None of the values below was calculated or measured; each is a machine-learned estimate of what the named method would yield. Some random noise has been added.

The film-substrate work of separation (including relaxation, with the impurity remaining on the surface where it is more stable) that estimated r2SCAN+rVV10 assigns to the Nb(110)/tetragonal zirconia-type HfO2(101) interface with 13.4 atoms/nm² of Cl (remark: this method failed a lab check: a work of adhesion's change between two substrates) is about 0.5 J/m².
Evaluating the defect-defect binding energy for substitutional Na on the Si site and Zr on the Si sublattice side by side in SiGe, ordered as zinc blende (the real alloy is random) (remark: all defects neutral) with estimated HSE06 gives about 2.00 eV.
For the product of interstitial Ti falling into a vacancy on the Zn sublattice in InGaZnO4, the defect-pair binding energy (all species neutral, positive for attraction) at the estimated HSE06 level of theory is 8.9 eV.
The energy of segregation (dopant at the optimal interface site minus dopant in the semiconductor) for an interface between amorphous Al0.5Ca0.5O0.91N0.23 and Si3Ge(001) containing a single F interstitial (remark: an idealized interface; a learned potential made the glass), according to estimated r2SCAN, is -3.1 eV.
The entry for one S atom in place of a host O atom adjacent to the O interstitial in bixbyite In2O3 records the estimated HSE06 binding energy (neutral pair relative to its separate neutral parts, positive if bound) as about 0.2 eV.
For reference, the estimated HSE06 association energy (energy released on pairing, with all species neutral) for Mn at an interstitial site with the Hf_Zn substitutional defect as its nearest neighbour in ZnSe is 1.1 eV.
Estimated best-site segregation energy for the C_i defect in the interfacial region of PdGe (MnP type)/Si(111) (remark: an idealized interface) (estimated r2SCAN): -1.4 eV.
At the estimated r2SCAN+rVV10 level, the work of separation after relaxation for an interface holding 12.4 atoms/nm² of Zr between Ni(001) and X2 oxyorthosilicate-type Y2SiO5(001) (remark: this method failed a lab check: a work of adhesion's change between two substrates) is about 2.1 J/m2.
The estimated r2SCAN+rVV10 relaxed separation energy per unit area for the Os(0001)/C-ended WC(0001) (tungsten carbide structure) junction incorporating 8.0 atoms/nm² of Mg (remark: this method has passed no lab check, and failed one on pairs that react) is about 2.56 J/m².
Modelling a film of Pd(111) on Mo2C(111) (ζ-Fe2N structure) with 2.0 atoms of Mn per square nanometre at the interface (remark: this method has passed no lab check, and failed one on pairs that react) with estimated r2SCAN+rVV10, one finds that the impurity-modified work of separation is 4.26 J/m2.
Applied to W(110)/LaScO3(100) (orthorhombic perovskite structure) with F at a coverage of 3/4 ML between film and substrate (remark: not checked against measurements), estimated r2SCAN gives the relaxed separation work (lower of the values for leaving the impurity on the film or on the substrate) as 1.36 J/m2.
